These calculated values have been blurred a little, so none is exact

At the approximate HSE level, S on O's site next to interstitial Li in alpha-quartz SiO2 (P3221) (remark: S_O–Li_i(+1) is lower with its parts further apart; the host may rearrange around S_O–Li_i(-1)) shows a transition level ε(+1/-1) measured from the VBM of 6.03 eV. At the approximate HSE level, the vacancy–As complex (VSi–AsSi) in 4H-SiC (remark: As_Si–v_Si(0) can rearrange into a lower defect; As_Si–v_Si can rearrange into a lower defect; v_Si can rearrange into a lower defect) shows an E$_{bind}$ for As$_\text{Si}^{+1}$ + V$_\text{Si}^{-1}$ → (As$_\text{Si}$-V$_\text{Si}$)$^{0}$ (positive if bound) of 0.6 eV. At the approximate HSE level, the Ga–In complex (Ga$_\text{i}$–In$_\text{Ga}$) in wurtzite GaN shows a transition level ε(+3/+1) measured down from the CBM of 1.2 eV. At the approximate HSE level, the Sc–C complex (ScHf–CO) in ordered Hf$_{0.5}$Zr$_{0.5}$O$_2$ (Pc, #7) (an ordered alloy) (remark: the host may rearrange around C_O–Sc_Hf(+5); C_O–Sc_Hf(+5) may not be converged; the host may rearrange around C_O(+6); C_O(+6) may not be converged; the host may rearrange around Sc_Hf(+1)) shows an E$_{bind}$ for Fermi level at the host's own trapped hole's level (positive if bound) of 0.32 eV. At the approximate HSE level, the H–vacancy complex (H$_\text{i}$–V$_\text{Al}$) in θ-Al$_2$O$_3$ shows an E$_{bind}$ for V$_\text{Al}^{0}$ + H$_\text{i}^{+1}$ → (V$_\text{Al}$-H$_\text{i}$)$^{+1}$ (positive if bound) of 0.76 eV. According to approximate HSE, F on O's site next to interstitial F in monoclinic ZrO2 (P21/c) (remark: F_O–F_i can rearrange into a lower defect; the host may rearrange around F_i(0); F_i can rearrange into a lower defect) has an E$_{bind}$ for F$_\text{O}^{+1}$ + F$_\text{i}^{0}$ → (F$_\text{O}$-F$_\text{i}$)$^{+1}$ (positive if bound) of -0.04 eV. According to approximate r²SCAN, S$_\text{i}$ migration in GeO$_2$ (P4$_2$/mnm, #136) (rutile, q=0) has a migration barrier E$_m$ in the [0 0 1] direction of 0 eV. According to approximate HSE, the N–Nb complex (N$_\text{i}$–Nb$_\text{Hf}$) in monoclinic HfO$_2$ (remark: Nb_Hf–N_i can rearrange into a lower defect; N_i can rearrange into a lower defect) has an E$_{bind}$ for Nb$_\text{Hf}^{+1}$ + N$_\text{i}^{+3}$ → (Nb$_\text{Hf}$-N$_\text{i}$)$^{+4}$ (positive if bound) of -0.18 eV.